# Neural-network predictions

- Ca(111) coating on Sr-terminated orthorhombic perovskite-type SrHfO3(010): ML-r2SCAN+rVV10 interface spacing 2.58 Å
- Ir(001) coating on matlockite-type BiOCl(001): ML-r2SCAN+rVV10 interface spacing 2.36 Å
- Re(0001) on ThO2(111) (fluorite structure): ML-r2SCAN+rVV10 interface spacing 1.90 Å
- Pb(111) coating on N-terminated TaN(10−12) (tungsten carbide type): ML-r2SCAN+rVV10 interface spacing 2.05 Å
- Ti(0001) coating on Ti-terminated 312 MAX-type Ti3AlC2(0001): ML-r2SCAN+rVV10 interface spacing 2.57 Å
- Ru(0001) coating on wurtzite-type BeO(10−10): ML-r2SCAN+rVV10 interface spacing 2.30 Å
- K(110) coating on BaO-terminated cubic perovskite-type BaZrO3(001): ML-r2SCAN+rVV10 interface spacing 2.88 Å
- Pd(111) on Pd2Si(0001) (Fe2P structure): ML-r2SCAN+rVV10 interface spacing 1.84 Å
- CuZn(110) coating on Mg-terminated cubic perovskite-type KMgF3(001): ML-r2SCAN+rVV10 interface spacing 2.63 Å
- Co(0001) coating on bixbyite-type Sc2O3(110): ML-r2SCAN+rVV10 interface spacing 1.82 Å
- Rh(111) coating on N-terminated ε-Fe2N-type Ta2N(11−21): ML-r2SCAN+rVV10 interface spacing 1.50 Å
- Ce(001) coating on rock salt-type NbC(110): ML-r2SCAN+rVV10 interface spacing 2.09 Å